Learned estimates of DFT results for possibly hypothetical materials

Calculations on amorphous zirconium aluminum oxynitride (Zr0.77Al0.23O0.865N0.68) with ML-r²SCAN with HSE06's shift (remark: a learned potential made the glass; this method failed a lab check) yield a predicted Tauc gap of 3.24 eV.